Machine-learning estimates for known or invented materials.

crystal; symmetry; system; functional; remark; result
GaSe; R3m; I incorporated on the Se sublattice (I_Se), at the allowed chemical potentials that minimize its formation energy; ML-r2SCAN+rVV10 with HSE06 band edges; further charges may be stable; formation energy at the VBM for charge state 0 1.89 eV
RhSrCl2F3; P3121; -; ML-r2SCAN; -; m* of holes parallel to the (001) plane 13.7 mₑ
TaCu17Si3Pt8; C2/m; -; ML-r2SCAN; -; CIELAB lightness L* 81.7
La(001) in contact with SnO2(100) (rutile structure); -; -; ML-r2SCAN+rVV10; -; interlayer distance at the interface 1.16 Å